Estimated by a model fitted to DFT

Crystal & Method & Remark & Work of separation (WoS) [J m-2] \\
\hline
Pm-3m NdCd(110) on F-43m GaP(110) & ML-estimated r2SCAN+rVV10 & this method failed a lab check: work of separation & 2.04 \\
Co$_{2}$FeGa (111) [Fm-3m]/IrSi (011) [Pnma] interface & ML-estimated r2SCAN+rVV10 & - & 4.07 \\
Im-3m Li(110) on Ibam Ba2ZnAs2(110) & ML-estimated r2SCAN+rVV10 & this method failed a lab check: work of separation & 0.8 \\
Y$_{2}$BiO$_{2}$ (001) [I4/mmm]/YI$_{3}$ (0001) [R-3] interface & ML-estimated r2SCAN+rVV10 & this method failed a lab check: work of separation & 0.74 \\
Fm-3m Al(111) on Fm-3m HfB12(110) & ML-estimated r2SCAN+rVV10 & - & 2.86 \\
LuRh$_{2}$ (111) [Fd-3m]/YCo$_{5}$ (11-21) [P6/mmm] interface & ML-estimated r2SCAN+rVV10 & - & 3.83 \\
P-6m2 WC(10-10) on Fm-3m Co2MnGa(110) & ML-estimated r2SCAN+rVV10 & - & 4.62 \\
PbS (110) [Fm-3m]/Sr$_{2}$GeSe$_{4}$ (100) [Ama2] interface & ML-estimated r2SCAN+rVV10 & - & 0.65 \\
ScSb (100) [Fm-3m]/HgCdTe$_{2}$ (001) [P-4m2] [zincblende (100)] interface & ML-estimated r2SCAN+rVV10 & this method failed a lab check: work of separation & 0.4 \\
Im-3m Na(111) on P-6m2 WC(10-11) & ML-estimated r2SCAN+rVV10 & - & 1.26 \\
Ta$_{2}$GaC (0001) [P6$_{3}$/mmc]/GdAlO$_{3}$ (110) [Pnma] interface & ML-estimated r2SCAN+rVV10 & this method failed a lab check: work of separation & 2.13 \\
V$_{3}$B$_{4}$ (001) [Immm]/GaAs (110) [F-43m] interface & ML-estimated r2SCAN+rVV10 & this method failed a lab check: work of separation & 2.81 \\
ZrIr$_{3}$ (110) [Pm-3m]/SiC$_{2}$N$_{4}$ (100) [Pn-3m] interface & ML-estimated r2SCAN+rVV10 & this method failed a lab check: work of separation & 1.27 \\
P-4m2 AlGaAs2(001) [zincblende (100)] on Pnma SrHfO3(101) & ML-estimated r2SCAN+rVV10 & - & 1.2 \\
C2/c Ta2O5(110) on P-3m1 La2O3(0001) & ML-estimated r2SCAN+rVV10 & - & 1.51 \\
Na$_{2}$PtO$_{2}$ (011) [Immm]/ScTaO$_{4}$ (010) [P2/c] interface & ML-estimated r2SCAN+rVV10 & - & 1.01 \\
Mo$_{2}$N (101) [I4$_{1}$/amd]/TcP$_{3}$ (100) [Pnma] interface & ML-estimated r2SCAN+rVV10 & this method failed a lab check: work of separation & 3.86 \\
In (001) [I4/mmm]/CsICl$_{2}$ (12-32) [R-3m] interface & ML-estimated r2SCAN+rVV10 & this method failed a lab check: work of separation & 0.71 \\
TaB$_{2}$ (10-11) [P6/mmm]/MoS$_{2}$ (0001) [R3m] interface & ML-estimated r2SCAN+rVV10 & this method failed a lab check: work of separation & 0.48 \\
film of WSi2(001) on BaSnF6(10-10) & ML-estimated r2SCAN+rVV10 & this method failed a lab check: work of separation & 0.58 \\
MnSe (100) [Fm-3m]/LaAlO$_{3}$ (100) [Pm-3m] interface & ML-estimated r2SCAN+rVV10 & - & 1.25 \\
V (111) [Im-3m]/Fe (100) [Im-3m] interface & ML-estimated r2SCAN+rVV10 & - & 5.39 \\
TiAl$_{3}$ (112) [I4/mmm]/PdCoO$_{2}$ (0001) [R-3m] interface & ML-estimated r2SCAN+rVV10 & - & 5.88 \\
Pt$_{3}$Si (11-1) [C2/m]/Sr$_{2}$Sn (100) [Pnma] interface & ML-estimated r2SCAN+rVV10 & this method failed a lab check: work of separation & 2.27 \\
RuO$_{2}$ (110) [P4$_{2}$/mnm]/MnF$_{2}$ (100) [P4$_{2}$/mnm] interface & ML-estimated r2SCAN+rVV10 & this method failed a lab check: work of separation & 0.85 \\
CuAu$_{3}$ (110) [Pm-3m]/Ga (001) [Cmce] interface & ML-estimated r2SCAN+rVV10 & - & 2.25 \\
Pbam Pb3O4(100) on P4mm BaTiO3(110) & ML-estimated r2SCAN+rVV10 & - & 1.16 \\
Ni$_{2}$Ge (001) [Pnma]/KNO$_{3}$ (11-20) [R3m] interface & ML-estimated r2SCAN+rVV10 & this method failed a lab check: work of separation & 0.81 \\
LaSe (100) [Fm-3m]/NdSF (001) [P4/nmm] interface & ML-estimated r2SCAN+rVV10 & this method failed a lab check: work of separation & 1.11 \\
TiSi$_{2}$ (010) [Cmcm]/YSi$_{2}$ (101) [I4$_{1}$/amd] interface & ML-estimated r2SCAN+rVV10 & - & 2.51 \\
Bi (0001) [R-3m]/ZrCl$_{2}$ (0001) [R3m] interface & ML-estimated r2SCAN+rVV10 & this method failed a lab check: work of separation & 0.22 \\
BaB$_{2}$Se$_{6}$ (001) [Cmce]/AgGaS$_{2}$ (101) [I-42d] interface & ML-estimated r2SCAN+rVV10 & - & 0.29 \\